## B1 neodymium monosulfide (100)/hexagonal Zr3Al3C5(0001) interface
ML-r2SCAN+rVV10 results
remark: this method failed a lab check
W_sep: 1.48 J m-2

## tetragonal digallium pentatelluride (100)/wurtzite-stannite Cu2CdSiSe4(010) interface
ML-r2SCAN+rVV10 results
remark: this method failed a lab check
W_sep: 0.27 J m-2

## cubic indium arsenide (110)/t-HfO2(100) interface, fit 2
ML-r2SCAN+rVV10 results
remark: this method failed a lab check
W_sep: 0.70 J m-2

## body-centered cubic molybdenum(100)/cubic BaNbO3(100) interface
ML-r2SCAN+rVV10 results
remark: this method failed a lab check
W_sep: 3.31 J m-2

## MgCu2-type ScNi2(111)/hexagonal Mo2GaC(0001) interface
ML-r2SCAN+rVV10 results
remark: this method failed a lab check
W_sep: 4.84 J m-2

## Fd-3m ZrMo2(110) on I4/mmm Ba4As2O(110)
ML-r2SCAN+rVV10 results
remark: this method failed a lab check
W_sep: 1.50 J m-2

## orthorhombic LaAsTe(001)/orthorhombic lanthanum scandate (100) interface
ML-r2SCAN+rVV10 results
remark: this method failed a lab check
W_sep: 1.12 J m-2

## cubic scandium oxide (110)/cubic indium arsenide (110) interface
ML-r2SCAN+rVV10 results
remark: this method failed a lab check
W_sep: 0.49 J m-2

## Fm-3m NbN(100) on P6222 NbGe2(10-10)
ML-r2SCAN+rVV10 results
remark: this method failed a lab check
W_sep: 2.23 J m-2

## rhombohedral lithium niobate (11-20)/trigonal silica(01-11) interface
ML-r2SCAN+rVV10 results
remark: this method failed a lab check
W_sep: 2.25 J m-2

## trigonal magnesium antimonide (0001)/delafossite PtCoO2(0001) interface, fit 3
ML-r2SCAN+rVV10 results
remark: this method failed a lab check
W_sep: 3.81 J m-2

## B2 TbZn(100)/α-Li2O(111) interface
ML-r2SCAN+rVV10 results
remark: this method failed a lab check
W_sep: 0.71 J m-2